# Output of a DFT surrogate (not first-principles results)

Within ML-r²SCAN, GaAg₂InAl (No. 156) is found to have a total solar absorptance of an opaque surface of 21.9 %.
Within ML-r²SCAN, Au₂SnGe₂ (No. 63) is found to have a total solar absorptance of an opaque surface of 29.1 %.